At the ML-r²SCAN level, a-Al$_2$O$_3$-Y$_2$O$_3$-SiO$_2$-Ta$_2$O$_5$ (molar ratio 38.1:31:23:8) (remark: a learned potential made the glass) shows a predicted energy gap including band tails of 4.26 eV. At the ML-r2SCAN+D3 level, a-Se$_{46}$Si$_{39}$Ga$_{15}$ (remark: a learned potential made the glass) shows a predicted E$_g$ excluding tail states of 1.79 eV. At the ML-r2SCAN+D3 level, a-Se$_{72}$Ga$_{15}$As$_{13}$ (remark: a learned potential made the glass) shows a predicted E$_g$ excluding tail states of 1.38 eV. According to ML-r²SCAN, amorphous Al oxynitride with 36% N (remark: a learned potential made the glass) has a predicted energy gap including band tails of 2.92 eV. According to ML-HSE, a-Si$_{0.7}$Y$_{0.16}$Sc$_{0.14}$O$_{1.13}$N$_{0.48}$ (remark: a learned potential made the glass) has a predicted energy gap including band tails of 4.48 eV. At the ML-HSE level, amorphous La51As42Sr7 oxynitride with 14% N (remark: a learned potential made the glass) shows a predicted energy gap including band tails of 4.14 eV. At the ML-r2SCAN+D3 level, amorphous Cu$_{67}$Ge$_{26}$Si$_7$ alloy (remark: a learned potential made the glass) shows a predicted E$_g$ excluding tail states of 2.30 eV. At the ML-HSE level, a-Te$_{55}$As$_{38}$S$_7$ (remark: a learned potential made the glass) shows a predicted E$_g$ excluding tail states of 1.39 eV. According to ML-HSE, a-AlO$_{0.95}$N$_{0.37}$ (remark: a learned potential made the glass) has a predicted energy gap including band tails of 3.94 eV. According to ML-HSE, a-SiO$_2$-Y$_2$O$_3$-Sc$_2$O$_3$-MgO (molar ratio 70.7:11.6:10.4:7.3) (remark: a learned potential made the glass) has a predicted energy gap including band tails of 5.74 eV. According to ML-r2SCAN+D3, a-S$_{54}$Sb$_{26}$Mg$_{14}$Ge$_6$ (remark: a learned potential made the glass) has a predicted E$_g$ excluding tail states of 1.96 eV. At the ML-HSE level, amorphous Si18Sb16Te66 (remark: a learned potential made the glass) shows a predicted E$_g$ excluding tail states of 1.54 eV.